Approximate values from a learned model for real and hypothetical materials

* C24Cl30Ho2O18As6 (#2): ML-r2SCAN+rVV10 effective mass of holes 14.0 m_e
* NaAcCN2Cl2 (#11): ML-r2SCANh ε(0) 8.5
* (201)-oriented MgGe2O5 surface (#55), from the bulk band edges: ML-DFT-r2SCAN ionization energy 7.96 eV
* R3m Sb2TeSe2(0001) on P-3m1 Sm2O2Se(01-11): ML-r2SCAN+rVV10 with HSE06 band edges (remark: 4f levels left out) valence band offset of Sb2TeSe2 with respect to Sm2O2Se 0.14 eV
* amorphous Ti46As37Zr17 oxide: ML-DFT-r2SCAN (remark: a learned potential made the glass) static relative permittivity εr 17.2
* Zr36Ge17C18Sb (#187): ML-DFT-r2SCAN heat of formation -0.89 eV per atom
* Sr2La2O5 (#64): ML-DFT-HSE06 (remark: without LO-TO splitting) maximum zone-center phonon frequency (no LO-TO splitting) 534 cm^-1
* AlAs1−xPx (x = 0.375)/In0.4375Al0.5Ga0.0625P heterojunction (substrate: GaP(110)): ML-HSE06+SOC (remark: this method failed a lab check) valence band offset of AlAs0.625P0.375 with respect to In0.4375Al0.5Ga0.0625P 0.02 eV
* Tl4As2O7 (#164), oxygen self-interstitial: an ML model of the study of a defect (r2SCAN, against HSE06's band edges) (remark: further charges may be stable) mid-gap defect formation energy in the most favourable chemical-potential limit 1.23 eV
* Ca6Ti3Cr2Sb2Se16 (Pbam), F on Se's site, in the growth that favours it most: ML-r2SCAN with HSE06 band edges (remark: further charges may be stable) formation energy (EF = Eg/2) 1.12 eV
* largely disordered HfPt on amorphous ZrO2 with 7 O/nm² between them: ML-DFT-r2SCAN (remark: a learned potential made the glass; this method failed a lab check) effective work function 3.77 eV
* 4H-SiC with a LaO0.33Ba0.78 overlayer: ML-r2SCAN with hybrid band edges (remark: a learned potential made the glass; this method failed a lab check) conduction band offset of La1O0.33Ba0.78 with respect to 4H-SiC -0.11 eV